Predictions of a model fitted to DFT for known or invented materials (not simulated directly)

2H-AgAlO2(10-10) deposited on tetragonal CaHCl(001) by ML-r2SCAN+rVV10 (remark: this method failed a lab check) → work of separation (WoS) 0.31 J/m²
fcc Pt(110) deposited on orthorhombic PtSi(011) by ML-r2SCAN+rVV10 (remark: this method failed a lab check) → work of separation (WoS) 4.26 J/m²
tetragonal Sn(110) deposited on fcc Cu(100) by ML-r2SCAN+rVV10 (remark: this method failed a lab check) → work of separation (WoS) 2.22 J/m²
orthorhombic Cs2S3(010) deposited on orthorhombic OsAs2(101) by ML-r2SCAN+rVV10 (remark: this method failed a lab check) → work of separation (WoS) 0.72 J/m²
cubic SrSe(100) deposited on tetragonal Ba4Sb2O(101) by ML-r2SCAN+rVV10 (remark: this method failed a lab check) → work of separation (WoS) 0.56 J/m²
fcc Au(100) deposited on hexagonal AgCoO2(10-10) by ML-r2SCAN+rVV10 (remark: this method failed a lab check) → work of separation (WoS) 1.32 J/m²
cubic Si(100) deposited on CrB-type TaB(010) by ML-r2SCAN+rVV10 (remark: this method failed a lab check) → work of separation (WoS) 4.40 J/m²
hexagonal TaB2(10-11) deposited on hexagonal Mg(0001) by ML-r2SCAN+rVV10 (remark: this method failed a lab check) → work of separation (WoS) 1.92 J/m²
Pmmn RuB2(110) on F-43m GaAs(110) by ML-r2SCAN+rVV10 (remark: this method failed a lab check) → work of separation (WoS) 1.70 J/m²
Cmcm NiB(010) on Pmmn Cu3Sn(001) by ML-r2SCAN+rVV10 (remark: this method failed a lab check) → work of separation (WoS) 2.17 J/m²
fcc Pt(100) deposited on zinc-blende AlSb(110) by ML-r2SCAN+rVV10 (remark: this method failed a lab check) → work of separation (WoS) 3.51 J/m²
Cmc21 SrBi2Ta2O9(100) on Fm-3m Cs2ZrCl6(111) by ML-r2SCAN+rVV10 (remark: this method failed a lab check) → work of separation (WoS) 0.32 J/m²